Crystal & Space group & Theory & Ionization potential [eV] \\
\hline
orthorhombic MgHgSiPS$_2$(010) slab & #20 & ML-r²SCAN & 5.79 \\
tetragonal SnGeSi$_2$(100) slab & #122 & ML-r²SCAN & 4.89 \\
orthorhombic magnesium telluride MgTe$_2$(031) slab & #58 & ML-r²SCAN & 5.25 \\
orthorhombic cesium zinc oxide CsZnO(011) slab & #71 & ML-r2SCAN+rVV10 & 2.08 \\